Estimates, from a fitted model

For each compound: ML-estimated enthalpy of formation from the elements [eV/atom]; ML-estimated bulk modulus B [GPa]; ML-estimated highest optical phonon frequency [meV]; ML-estimated volume per atom [Å³ per atom]; ML-estimated thermal conductivity κ [W/(m K)]
TiAgCNO3: -1.5 61 210 12.6 1.39
CsZnF₃ (Pnma): -2.9 37.6 56 17.5 1.63
MoCa5O8: -3.0 109 91 13.2 2.84
GdAg₅: -0.16 85 23 19.6 35.6
La₂O₂Tl₂ (C2/m): -2.2 55 48 24 9.1
MgSi2Cu: -0.12 88 50 16.0 30.7
K₂Cd₃: -0.12 15.5 18 33 13.5
Mn₁.₀₁₇Cr₀.₁₁₃Sb: -0.22 42.6 29 21 6.6